Estimates, from a fitted model

# ML-estimated Debye temperature [kelvin]; ML-estimated shear modulus [GPa]
LuCdS$_3$ = 231 23.9
Ta$_2$V$_{3.04}$Si$_{0.96}$ = 408 102
Fe4TbPd12 = 299 59
CsSc4MnO10 = 466 52
LaNi$_9$P$_4$ = 416 73
B$_2$Bi = 277 44.9
Au$_2$Se = 84.1 5.6
BaGa$_2$O$_4$ = 356 37.4
ErPtB$_4$ = 497 128
Dy(Sb$_3$Os)$_4$ = 264 57
SrGaN = 346 45.7
La$_2$Sr$_2$Ge (P4/mbm, tetragonal) = 185 15.6
CaLa2TiO6 = 455 71
YNi$_4$Al$_8$ = 545 82
Sn2Be = 273 32.7
EuSi = 275 37.4
Nd0.97Y0.03Ag0.4Te2 = 197 24.8
LaCu$_9$Si$_4$ = 391 64
Ti$_2$CoB$_2$ = 792 167
Ho$_{0.85}$La$_{0.15}$P$_5$ = 365 37.4
Ca4P7Rh8 (P21/m) = 359 75
Fe$_2$GeP = 460 82
BaCu2GeSe2S2 (C2) = 260 25.9
Ni$_{0.4}$HoSnRh$_{0.6}$ = 271 49.8
SmGa$_{0.5}$Al$_{0.5}$Ge = 359 53
C14H9.75Cl0.25 = 304 5.6
Cl$_7$Fe$_2$Hg$_2$ = 155 9.6
BH$_2$NO$_5$ (P2$_1$, monoclinic) = 352 12.1
Ni0.98Cu0.02 = 467 82
As2CePt (Cmcm) = 249 47.0
HfMnNb = 294 62
Cr$_2$Ti$_2$AlC$_3$ = 730 129